Neural-network predictions (not first-principles results)

| crystal | symmetry | case | theory | remark | result |
|---|---|---|---|---|---|
| InAs0.875Sb0.125/Cd0.875Mg0.125S0.625Se0.375 heterostructure, (001) orientation, at the in-plane lattice constant of Al0.625Ga0.375Sb | - | - | ML-HSE06+SOC | this method failed a lab check | hole barrier from the first layer into the second 1.16 eV |
| Li2O4W | C2 | (201) surface plane | ML-r2SCAN | - | surface energy 0.54 J/m2 |
| Ni (001)/zinc blende-structured BN (110) interface | - | - | ML-r2SCAN+rVV10 | this method failed a lab check | work of separation 2.30 J/m² |
| cubic GaAs (110) with a rhombohedral CdCN2 (01-12) overlayer | - | - | ML-r2SCAN+rVV10 with HSE06 band edges | - | valence offset (film less substrate) -1.41 eV |
| BaBiIn | Pnma | - | ML-r2SCAN+rVV10 | - | shear modulus 14.5 GPa |
| trigonal SiO2 (10-11) with a rhombohedral GeSb2Te4 (0001) overlayer, fit 2 | - | - | ML-r2SCAN+rVV10 with HSE06 band edges | - | valence offset (film less substrate) 4.37 eV |
| Cd6O11Sn | Amm2 | - | ML-r2SCAN | - | shear modulus 31.0 GPa |
| N4W2Zr | Pnnm | - | ML-r2SCAN+rVV10 | - | plasma frequency 1.04 eV |
| BaK2SnTe4 | I-42m | - | an ML model of an optimally tuned hybrid with spin-orbit coupling | - | estimated band gap 1.93 eV |
| amorphous Sb91Mg9 oxynitride with 34% N | - | - | ML-HSE06 | a learned potential made the glass | estimated gap with tail states 2.55 eV |
| interface between ScIn3 and GaP (001) | - | - | ML-r2SCAN | - | interface energy 0.37 J/m² |
| Ga4N8Si3 | P63/mmc | (0001) surface plane | ML-r2SCAN | - | surface energy 1.43 J/m2 |
| CrF6Tl | R-3 | for T = 300 K | ML-r2SCAN+U | - | isotopically pure lattice thermal conductivity 4.2 W/(m K) |
| non-crystalline (Ga2O3)0.351(PbO)0.459(TeO2)0.189 | - | - | ML-r2SCAN+rVV10 | a learned potential made the glass | density 6.40 g/cm³ |
| Al2C7Mg2O3Si6 | P-3m1 | - | ML-r2SCAN | - | hole mass 0.94 m_e |
| YBi3Te6 | Imm2 | neutral Bi vacancy, Bi-rich | ML-r2SCAN+rVV10 | - | formation energy 2.04 eV |
| Ca5Sr3Zn2 | P4/mbm | - | ML-r2SCAN | - | bulk modulus 18.7 GPa |
| rhombohedral RbLaO2 (0001)/orthorhombic Si2CN4 (100) stack | - | - | ML-r2SCAN+rVV10 | this method failed a lab check | work of separation 0.26 J/m² |
| Rh (110) contact to 1L ZrS2 | - | - | ML-r2SCAN+rVV10 | - | unrelaxed work of separation 2.37 J/m² |
| MgS0.8125Se0.1875/Al0.125Ga0.875As on GaAs(001) | - | - | ML-HSE06+SOC | this method failed a lab check | hole barrier from the first layer into the second -2.22 eV |
| InIr2Ni4Ta | Pmmm | - | ML-r2SCAN | - | plasma frequency 3.22 eV |
| In0.125Ga0.875As/In0.4375Ga0.5625As0.75Sb0.25 heterostructure, (001) orientation, at the in-plane lattice constant of GaAs | - | - | ML-HSE06+SOC | this method failed a lab check | electron barrier from the first layer into the second -0.10 eV |
| non-crystalline (Al2O3)0.351(HfO2)0.649 | - | - | ML-r2SCAN with HSE06's shift | a learned potential made the glass; this method failed a lab check | estimated Tauc gap 5.76 eV |
| amorphous Zn62Ca38 oxide | - | - | ML-r2SCAN+rVV10 | a learned potential made the glass | formation energy -2.12 eV/atom |